| formula | symmetry | case | theory | remark | result |
|---|---|---|---|---|---|
| KAuO2(001) (Pmmm) on HfO2(010) (Pbca) | - | - | ML-r2SCAN+rVV10 | this method failed a lab check | ideal work of separation 0.28 J m-2 |
| Sr5Cr3F19 | P1 | - | ML-DFT-HSE06 | - | electronic dielectric constant 2.29 |
| KMgF3(100) (Pm-3m) deposited on Sr3Sn2O7(100) (Cmcm) | - | - | ML-r2SCAN+rVV10 with HSE06 band edges | - | valence-band edge of KMgF3 above that of Sr3Sn2O7 -3.31 eV |
| FeSe2(001) (Pnnm) on Si2CN4(100) (Aea2) | - | - | ML-r2SCAN+rVV10 | this method failed a lab check | ideal work of separation 0.97 J m-2 |
| BeCa5O6 | C2/m | (1 0 -1) facet, from the bulk band edges | ML-DFT-r2SCAN | - | ionization potential 4.34 eV |
| GaOPdV | P4/nmm | - | ML-DFT-HSE06 | - | estimated E_g 0.00 eV |
| Ge3MoN3 | P63/mmc | - | ML-DFT-r2SCAN | - | plasma frequency ω_p 3.65 eV |
| KNbO3(010) (Amm2) deposited on GeO2(100) (P42/mnm), coincidence cell 2 | - | - | ML-r2SCAN+rVV10 with HSE06 band edges | - | valence-band edge of KNbO3 above that of GeO2 -0.13 eV |
| GaSb0.3125As0.6875/ZnTe interface, coherently strained to (001)-oriented InP | - | - | ML-HSE06 + SOC | this method failed a lab check | conduction-band edge of ZnTe above that of GaAs0.6875Sb0.3125 1.03 eV |
| a-AsS (atomic ratio As:S = 27:73) | - | - | ML-r2SCAN+D3 | a learned potential made the glass | form. energy 0.00 eV atom⁻¹ |
| a-Si–Sr–B–O–N (25.3 at.% Si, 11.3 at.% Sr, 8.6 at.% B, 14.8 at.% O and 40 at.% N) | - | - | ML-r2SCAN+rVV10 | a learned potential made the glass | energy of formation from the elements -1.65 eV atom⁻¹ |
| iridium containing dissolved sodium at 600 kelvin | - | - | ML-DFT-r2SCAN | - | free energy of solute segregation to grain boundaries -0.93 eV |
| Ge6Nb19Zr2 | Pmm2 | - | ML-DFT-r2SCAN | - | elastic shear modulus 58 GPa |
| ZrIr2 contact on 3C-SiC(100) | - | - | ML-DFT-r2SCAN | - | interface energy 1.46 J m-2 |
| BaSi contact on InGaP2(110) | - | - | ML-DFT-r2SCAN | - | interface energy -0.51 J m-2 |
| amorphous As29Ge21Ga7S38Te5 | - | - | ML-r2SCAN+D3 | a learned potential made the glass | form. energy -0.16 eV atom⁻¹ |
| BaSrVO5 | P-31m | - | ML-DFT-HSE06 | - | estimated E_g 3.14 eV |
| CdCuFTe | P4/nmm | (1 0 2) facet, from the bulk band edges | ML-DFT-HSE06 | - | ionization potential 4.86 eV |
| C7Zr4 | P21/c | - | ML-DFT-r2SCAN | without LO-TO splitting | ω_max(Γ) 1466 cm^-1 |
| ZrPtSiP metallic glass (atomic ratio Zr:Pt:Si:P = 78:5:4:13) | - | - | ML-DFT-r2SCAN | a learned potential made the glass | mass per unit volume 6.80 g/cc |
| SrHgO2 | Pnma | (001) surface, from the bulk band edges | ML-DFT-HSE06 | - | ionization potential 6.42 eV |
| Ag2Pd4Pt3 | C2/m | - | ML-DFT-r2SCAN | - | orientation-averaged linear expansion coefficient α(300 K) 12.1 ×10⁻⁶ K⁻¹ |
| Na contact on AlN(10-10) | - | - | ML-r2SCAN with HSE06 band edges | this method failed a lab check | electron injection barrier 2.50 eV |
| AgAuO6Ra4 | Cmcm | interstitial Au | ML-DFT-HSE06 | further charges may be stable | charge-state transition level (0/-1) referenced to the VBM 2.18 eV |
| Bi2SiZn | I-42d | (1 0 2) facet | ML-DFT-r2SCAN | - | γ_surf 0.48 J m-2 |
| amorphous B66Mg22Ge12 oxynitride with 20% N | - | - | ML-r2SCAN with HSE06's shift | a learned potential made the glass; this method failed a lab check | estimated Tauc gap 5.18 eV |
| As2Si | Pa-3 | (1 1 1) facet | ML-RPBE | - | *OH adsorption energy ΔE from RPBE -0.42 eV |
| Li6Mg3CrGe2O12 | P1 | (-111) surface | ML-r2SCAN+U | - | γ_surf 0.98 J m-2 |
| C5La7Ni | Cmcm | - | ML-DFT-r2SCAN | - | plasma frequency ω_p 1.78 eV |
| Pnma LaAsTe(001) on I41/a SrWO4(001) | - | - | ML-r2SCAN+rVV10 with HSE06 band edges | - | valence-band edge of LaAsTe above that of SrWO4 4.79 eV |
| HKO4SiZn | P21 | vacancy on the O sublattice, optimal growth conditions for forming the defect | ML-r2SCAN with HSE06 band edges | further charges may be stable | defect formation energy with E_F halfway between the VBM and CBM 2.17 eV |
| Pb0.5Sr0.5ZrO3/SrSnO3 interface, coherently strained to (001)-oriented CaHfO3 | - | - | an ML model of a dielectric-dependent hybrid + SOC | this method failed a lab check | valence-band edge of Sr0.5Pb0.5ZrO3 above that of SrSnO3 1.66 eV |